Machine-learning estimates, not calculations

B3 AlSb(110)/chalcopyrite AgGaTe2(101) interface
functional: ML-predicted r²SCAN+rVV10
work of separation: 0.73 J m⁻²

P4/mbm Hf3Ge2(100) on Fm-3m ScN(100)
functional: ML-predicted r²SCAN+rVV10
remark: this method failed a lab check: work of separation
work of separation: 1.99 J m⁻²

3C-Ag(100)/4H-CdBr2(0001) [4H polytype] interface
functional: ML-predicted r²SCAN+rVV10
remark: this method failed a lab check: work of separation
work of separation: 0.39 J m⁻²

Pm-3m ThTe(111) on Pm-3m TbHg(110)
functional: ML-predicted r²SCAN+rVV10
work of separation: 2.02 J m⁻²

R-3m Ti5Al2C3(0001) on Pm-3m NiAl(111)
functional: ML-predicted r²SCAN+rVV10
work of separation: 4.32 J m⁻²

hexagonal YGa2(0001)/SiO2(101) [P4_12_12] interface
functional: ML-predicted r²SCAN+rVV10
remark: this method failed a lab check: work of separation
work of separation: 2.99 J m⁻²

monoclinic Ga2O3(100)/cubic K2O(110) interface
functional: ML-predicted r²SCAN+rVV10
work of separation: 0.9 J m⁻²

P-3m1 TiTe2(0001) on Fm-3m NbN(100)
functional: ML-predicted r²SCAN+rVV10
work of separation: 1.18 J m⁻²

cubic SrMg(110)/orthorhombic Cr3C2(001) interface
functional: ML-predicted r²SCAN+rVV10
work of separation: 2.13 J m⁻²

CuAu(101) on B-ended AlB2(0001) (aluminium diboride structure)
functional: ML-predicted r²SCAN+rVV10
remark: this method has passed no lab check, and failed one on pairs that react
work of separation: 2.35 J m⁻²

orthorhombic CaTi2O4(001)/body-centered cubic Li(110) interface
functional: ML-predicted r²SCAN+rVV10
work of separation: 1.25 J m⁻²

hexagonal NbSi2(10-11)/cubic Nb3Al2C(100) interface
functional: ML-predicted r²SCAN+rVV10
work of separation: 3.74 J m⁻²

Im-3m Ta(110) on Fd-3m PrPt2(111)
functional: ML-predicted r²SCAN+rVV10
work of separation: 3.67 J m⁻²

Cmcm CaPtO3(010) on F-43m CdSe(110)
functional: ML-predicted r²SCAN+rVV10
work of separation: 1.35 J m⁻²

tetragonal TiAl(101)/cubic Ca3SnO(110) interface
functional: ML-predicted r²SCAN+rVV10
remark: this method failed a lab check: work of separation
work of separation: 1.23 J m⁻²

fluorite-type PtIn2(110)/cubic antiperovskite Ca3PN(100) interface
functional: ML-predicted r²SCAN+rVV10
remark: this method failed a lab check: work of separation
work of separation: 1.32 J m⁻²

orthorhombic Gd3NbO7(010)/t-ZrO2(001) interface
functional: ML-predicted r²SCAN+rVV10
work of separation: 1.35 J m⁻²

tetragonal Ta2B(101)/orthorhombic BaAg2(011) interface
functional: ML-predicted r²SCAN+rVV10
work of separation: 1.96 J m⁻²

P63/mmc Hf2S(0001) on R-3m TlErS2(0001)
functional: ML-predicted r²SCAN+rVV10
remark: this method failed a lab check: work of separation
work of separation: 1.45 J m⁻²

C11b TaNi2(001)/tetragonal HfSiS(001) interface
functional: ML-predicted r²SCAN+rVV10
work of separation: 1.86 J m⁻²

cubic ZrN(100)/rhombohedral NiS(10-11) interface
functional: ML-predicted r²SCAN+rVV10
work of separation: 2.06 J m⁻²

Cmcm NiB(110) on P6/mmm FeSn(10-10)
functional: ML-predicted r²SCAN+rVV10
work of separation: 2.34 J m⁻²

cubic ZrC(100)/cubic RuGe(100) interface
functional: ML-predicted r²SCAN+rVV10
remark: this method failed a lab check: work of separation
work of separation: 3.19 J m⁻²

Fm-3m LaH2(111) on Pm-3m SrMg(110)
functional: ML-predicted r²SCAN+rVV10
work of separation: 1.01 J m⁻²